Properties predicted by machine learning for materials that may not exist:

Crystal; Symmetry; System; Theory; Remark; Result
As1 Be1 K1; #187; arsenic vacancy (VAs), growth conditions most conducive to defect formation; ML-r2SCAN+rVV10 with HSE06 band edges; further charges may be stable; defect formation energy with E_F halfway between the VBM and CBM 1.71 eV
ordered Ge₀.₅Si₀.₅O₂; #109; tellurium interstitial defect (Teᵢ); an ML model of the study of a defect (r2SCAN, against HSE06's band edges, with one trapped carrier's self-interaction removed); further charges may be stable; ΔH_f of the defect at E_F = E_VBM + E_g/2 in its most favorable growth limit 8.67 eV
double perovskite barium indium niobate; -; potassium substitutional on barium (KBa); an ML model of the study of a defect (r2SCAN, against HSE06's band edges, with one trapped carrier's self-interaction removed); further charges may be stable; ΔH_f of the defect at E_F = E_VBM + E_g/2 in its most favorable growth limit -0.55 eV
BaSi₂ (barium silicide); #62; aluminum substitutional on silicon (AlSi), growth conditions most conducive to defect formation; ML-r2SCAN with HSE06 band edges; further charges may be stable; defect formation energy with E_F halfway between the VBM and CBM 0.96 eV